Formula, Symmetry, System, Functional, Result
triclinic Cs6KRbAg4As2P2, #2, -, ML-r²SCAN+rVV10, splitting between the lowest and second-lowest conduction bands 0.30 eV
tetragonal Ga3O3N, #86, -, ML-r²SCAN, ionic dielectric constant 5.9
La4SnGeP, Pm, -, ML-r²SCAN, C33 92 GPa
monoclinic ScWN3, #11, -, ML-r²SCAN, electron polaron coupling constant α 1.02
orthorhombic Ca2LuO2(AsO4), #36, -, ML-r²SCAN, DOS-weighted average phonon frequency ω_av 352 cm-1
orthorhombic RbK2InAs2, #72, "(011) face, from the bulk band edges", ML-HSE06, EA 1.81 eV
Mg2CdZnO4, P-1, "(010) surface, from the bulk band edges", ML-HSE06, EA 3.63 eV
triclinic Pt6Cu2N, #2, -, ML-r²SCAN, real permittivity ε′ at 633 nm -11.8